Estimates, from a fitted model

compound | ML-estimated enthalpy of formation [eV per atom]
Cs3SbTe3Se13 | -0.43
K2TcPd2I10 | -0.62
Cs2H6Re | -0.21
Cu2ZrO4 | -2.07
SbBr5 | -0.47
Mn3Cd9Sb6As2 | -0.17
CoCl (F-43m) | -0.70
Mg(AsSn)6 | -0.18